Estimated by a model fitted to DFT

We ran surrogate r2SCAN+rVV10 on Al(100) on ScRh3(111) and found that its work of interfacial separation is 4.22 J/m².